To the reader: each result here is what a machine-learned model estimates the named functional would give, not a calculation or measurement. Some random noise has been added.

Based on surrogate HSE06, the pair binding strength (energy by which the neutral pair lies below its separate neutral constituents) for a defect pair in WSe2 (P63/mmc) with the Be-on-W substitution next to Br substituting for Se is estimated at about 1.7 eV.
Surrogate HSE06 puts the binding energy (separated minus paired, all defects neutral) for Li substituting for W in the first coordination shell of Bi on the S sublattice in monolayer WS2 at about 1.4 eV.
In surrogate HSE06, the binding energy (separated minus paired, all defects neutral) associated with a complex of one Sb atom in place of a host P atom and a vacancy on the P sublattice at nearest-neighbour separation in zinc-blende GaP is 0.6 eV.
The surrogate HSE06 pairwise binding energy for Te at a site normally held by O and the F-on-O substitution on neighbouring sites in cuprite Cu2O (remark: all defects neutral) is 1.0 eV.
Note that the surrogate HSE06 neutral-pair binding energy (positive when the pair is more stable than its separate neutral parts) for interstitial Hf as a nearest neighbour of an interstitial Pd atom in HfO2 (P21/c) is 0.4 eV.
In the surrogate HSE06 description of interstitial Hf in the first coordination shell of the S interstitial in Si2N2O, the pair dissociation energy (energy needed to split the neutral pair into isolated neutral defects) is 5.6 eV.
Result for one Hf atom in place of a host Ga atom and the Cl_O substitutional defect in adjacent positions in the β-Ga2O3 lattice, surrogate HSE06 level, neutral complex binding energy: about 0.1 eV.
The entry for the Cd-on-Hf substitution and a single Hf vacancy on neighbouring sites in hafnon, HfSiO4 (remark: all defects neutral) records the surrogate HSE06 pairwise binding energy as -0.5 eV.
Question: For fluorite CaF2 with Sc substituting for Ca sitting right next to Na substituting for Ca, what is the association energy (energy released on pairing, with all species neutral) in surrogate HSE06? Answer: about 7.0 eV.
When vanadium on the In sublattice immediately neighbouring the Sb-on-In substitution in zinc-blende InP is treated with surrogate HSE06, the pair binding energy (energy of the isolated neutral defects minus that of the neutral pair) is 0.8 eV.
Surrogate HSE06 pairing energy (isolated neutral defects minus neutral pair, positive if bound) for the 1NN complex of Ba occupying one Si site with the Hf vacancy in HfSiO4: 4.6 eV.
Note that the surrogate HSE06 pair binding energy for the 1NN complex of Sb substituting for In with the Cr interstitial in In0.5Ga0.5As, with In and Ga in alternate (001) planes (the real alloy is mostly random) (remark: all defects neutral) is about 0.50 eV.
With the surrogate HSE06 functional, the neutral-pair binding energy (positive when the pair is more stable than its separate neutral parts) for an interstitial S atom in the first coordination shell of Mn on the Sn sublattice in rutile SnO2 works out to 1.7 eV.
Our surrogate HSE06 estimate of the binding energy for an interstitial Na atom and Ca at a site normally held by Mo on neighbouring sites in MoS2 (P63/mmc) (remark: all defects neutral) is 1.4 eV.
